Machine-learning estimates, not calculations

When Zr (0001) covered by ZrMo$_{2}$ (111) is calculated with ML-r2SCAN+rVV10, the work of separation is 5.42 J/m².

We ran ML-r2SCAN+rVV10 on Rb$_{2}$SnCl$_{6}$ (100) covered by CdAs$_{2}$O$_{6}$ (10$\bar{1}$0) and found that its work of separation is 0.35 J/m².

We ran ML-r2SCAN+rVV10 on a Fe (110)/MgTiO$_{3}$ (10$\bar{1}$4) (ilmenite type) stack (remark: this method failed a lab check: a work of adhesion's change between two substrates) and found that its work of separation is 1.74 J/m².

We ran ML-r2SCAN+rVV10 on PrB$_{6}$ (111) covered by MoC (11$\bar{2}$0) and found that its work of separation is 3.3 J/m².

We ran ML-r2SCAN+rVV10 on RbYS$_{2}$ (10$\bar{1}$4) covered by As (0001) (remark: this method failed a lab check: work of separation) and found that its work of separation is 0.32 J/m².

We ran ML-r2SCAN+rVV10 on P-4m2 InGaSb2(100) [zincblende (110)] on P63/mmc MoTe2(0001) and found that its work of separation is 0.26 J/m².

We ran ML-r2SCAN+rVV10 on GaSb (111)A covered by Ga (100) (remark: this method failed a lab check: work of separation) and found that its work of separation is 1.15 J/m².

When a Bi (0001)/CaWO$_{4}$ (001) (scheelite type) stack is calculated with ML-r2SCAN+rVV10 (remark: this method failed a lab check: a work of adhesion's change between two substrates), the work of separation is 0.27 J/m².

We ran ML-r2SCAN+rVV10 on Cmcm HfSi2(010) on Fm-3m AgCl(100) (remark: this method failed a lab check: work of separation) and found that its work of separation is 1.88 J/m².

We ran ML-r2SCAN+rVV10 on a Sc (0001)/WO$_{3}$ (001) (monoclinic tungsten trioxide type) stack (remark: this method failed a lab check: a work of adhesion's change between two substrates) and found that its work of separation is 4.02 J/m².

We ran ML-r2SCAN+rVV10 on GaP (111)A covered by Sb$_{2}$Te (0001) (remark: this method failed a lab check: work of separation) and found that its work of separation is 0.82 J/m².

We ran ML-r2SCAN+rVV10 on fcc Co (100) covered by Cu$_{2}$GeTe$_{3}$ (101) and found that its work of separation is 2.17 J/m².

We ran ML-r2SCAN+rVV10 on an Al$_{3}$Sc (111)/LaAlO$_{3}$ (10$\bar{1}$0) (rhombohedral perovskite type) stack (remark: this method failed a lab check: a work of adhesion's change between two substrates) and found that its work of separation is 1.29 J/m².

When VB$_{2}$ (10$\bar{1}$1) covered by Ti$_{5}$Al$_{2}$C$_{3}$ (0001) is calculated with ML-r2SCAN+rVV10, the work of separation is 4.72 J/m².

We ran ML-r2SCAN+rVV10 on Pm-3m NbIr3(111) on C2/c Pd5B2(100) and found that its work of separation is 4.34 J/m².

We ran ML-r2SCAN+rVV10 on HgF$_{2}$ (100) covered by Si$_{3}$Ge (210) [diamond structure (310)] and found that its work of separation is 3.16 J/m².

When KBr (110) covered by MoP (10$\bar{1}$1) is calculated with ML-r2SCAN+rVV10 (remark: this method failed a lab check: work of separation), the work of separation is 0.53 J/m².

We ran ML-r2SCAN+rVV10 on CuInTe$_{2}$ (001) covered by Si (100) and found that its work of separation is 1.44 J/m².

When CaCO$_{3}$ (0001) covered by Ni$_{2}$In$_{3}$ (10$\bar{1}$0) is calculated with ML-r2SCAN+rVV10 (remark: this method failed a lab check: work of separation), the work of separation is 0.62 J/m².

When SnSe (100) [Pnma] covered by Rh (100) is calculated with ML-r2SCAN+rVV10 (remark: this method failed a lab check: work of separation), the work of separation is 2.17 J/m².

When P-6m2 LiPd(10-10) on Fm-3m Pt(100) is calculated with ML-r2SCAN+rVV10, the work of separation is 3.89 J/m².

We ran ML-r2SCAN+rVV10 on P6222 NbSi2(10-10) on P-3m1 Ta2C(0001) and found that its work of separation is 4.39 J/m².

When a CuAu (101)/Ta$_{2}$O$_{5}$ (110) (B-type pentoxide type) stack is calculated with ML-r2SCAN+rVV10 (remark: this method failed a lab check: a work of adhesion's change between two substrates), the work of separation is 0.85 J/m².

When NdPt$_{2}$ (110) covered by Zr$_{5}$Te$_{4}$ (100) is calculated with ML-r2SCAN+rVV10, the work of separation is 1.68 J/m².

We ran ML-r2SCAN+rVV10 on TbMg (111) covered by LaRu$_{2}$ (111) and found that its work of separation is 2.97 J/m².

When monoclinic HfZrO$_{4}$ (001) [ferroelectric hafnia (100)] covered by Al (100) is calculated with ML-r2SCAN+rVV10 (remark: this method failed a lab check: work of separation), the work of separation is 1.17 J/m².

We ran ML-r2SCAN+rVV10 on Pt$_{2}$Ge (10$\bar{1}$0) covered by Co$_{2}$Si (100) and found that its work of separation is 4.34 J/m².

When LaCuO$_{3}$ (01$\bar{1}$2) covered by ZrAl$_{3}$ (001) is calculated with ML-r2SCAN+rVV10, the work of separation is 6.58 J/m².

When ZnSiN$_{2}$ (100) covered by Cr$_{5}$B$_{3}$ (112) is calculated with ML-r2SCAN+rVV10 (remark: this method failed a lab check: work of separation), the work of separation is 2.78 J/m².

We ran ML-r2SCAN+rVV10 on a Cr (110)/Si-terminated Ti$_{3}$SiC$_{2}$ (0001) (312 MAX type) stack (remark: this method has passed no lab check, and failed one on pairs that react) and found that its work of separation is 4.47 J/m².

When P21/m TaS3(10-1) on Pm-3m MgPd(110) is calculated with ML-r2SCAN+rVV10, the work of separation is 0.91 J/m².

We ran ML-r2SCAN+rVV10 on Cmcm YGe3(021) on R-3m Th3N4(01-15) (remark: this method failed a lab check: work of separation) and found that its work of separation is 1.45 J/m².